# Properties predicted by machine learning for real and hypothetical materials

Compound  Space group  Method  Cohesive energy E<sub>c</sub> [eV/atom]
orthorhombic Na<sub>3</sub>Sr<sub>7</sub>Zn<sub>3</sub>Pt<sub>6</sub>  Immm  ML-DFT-r2SCAN  3.44
tetragonal Ba<sub>4</sub>PdBi<sub>4</sub>  P4<sub>2</sub>/nmc  ML-r2SCAN+rVV10  3.55
orthorhombic BaIn<sub>2</sub>SrSn  Imm2  ML-DFT-r2SCAN  3.04
tetragonal ZnSiAg<sub>10</sub>  I4/mmm  ML-DFT-r2SCAN  2.81
trigonal Mg<sub>2</sub>ZnAs<sub>2</sub>  P3m1  ML-r2SCAN+rVV10  2.90
monoclinic Al<sub>4</sub>Fe<sub>2</sub>Zn<sub>3</sub>  C2/m  ML-DFT-r2SCAN  3.17
orthorhombic Ba<sub>2</sub>Cu<sub>2</sub>Bi<sub>2</sub>Pd<sub>3</sub>  C222<sub>1</sub>  ML-r2SCAN+rVV10  3.96
rhombohedral ZrVSn<sub>2</sub>HgF<sub>12</sub>  R-3  ML-r2SCAN+rVV10  4.63
orthorhombic Ti<sub>2</sub>PdRh<sub>2</sub>  Cmc2<sub>1</sub>  ML-DFT-r2SCAN  5.56
hexagonal La<sub>3</sub>ZrAg<sub>6</sub>Sn<sub>6</sub>Ir<sub>3</sub>  P6<sub>3</sub>mc  ML-r2SCAN+rVV10  4.77
tetragonal La<sub>2</sub>MgAu<sub>3</sub>Ge<sub>4</sub>  P-4m2  ML-DFT-r2SCAN  4.23
orthorhombic ordered Mg<sub>0.375</sub>Zn<sub>0.625</sub>  Cmcm  ML-DFT-r2SCAN  1.68